## NaYb(CO3)F2 [P1]
ML-DFT (r2SCAN) results
bulk modulus B0: 79 GPa

## GaGe₂NaO₆ [C2/c]
ML-DFT (r2SCAN) results
bulk modulus B0: 108 GPa

## OSc₆ [P-31m]
ML-DFT (PBEsol) results
bulk modulus B0: 71 GPa

## As₂CuTi [P4/nmm]
ML-DFT (r2SCAN) results
bulk modulus B0: 122 GPa

## BaBi [P4/nmm]
ML-r2SCAN+rVV10 results
bulk modulus B0: 28 GPa

## Hf₂N₈TeTi₆ [R-3m]
ML-DFT (r2SCAN) results
bulk modulus B0: 170 GPa

## Ca₈O [Fm-3m]
ML-DFT (r2SCAN) results
bulk modulus B0: 22 GPa

## Pa₃Sb₄ [I-43d]
ML-DFT (r2SCAN) results
bulk modulus B0: 88 GPa

## AuLaNi4 [Pmc21]
ML-DFT (r2SCAN) results
bulk modulus B0: 135 GPa

## OSeTe [R-3m]
ML-DFT (r2SCAN) results
bulk modulus B0: 30 GPa

## Na3Zr20 [Cmmm]
ML-DFT (r2SCAN) results
bulk modulus B0: 55 GPa

## In₄MgPt₄ [P-6m2]
ML-DFT (r2SCAN) results
bulk modulus B0: 126 GPa

## N₂₇Na₈Zr₁₈ [P-3m1]
ML-DFT (r2SCAN) results
bulk modulus B0: 138 GPa

## CaLaGaGe [Amm2]
ML-DFT (r2SCAN) results
bulk modulus B0: 53 GPa

## C₂₄Ca₁₁Zn [Pm]
ML-DFT (r2SCAN) results
bulk modulus B0: 77 GPa

## Pb2MnO3 [Cm]
ML-r2SCAN+U results
bulk modulus B0: 40 GPa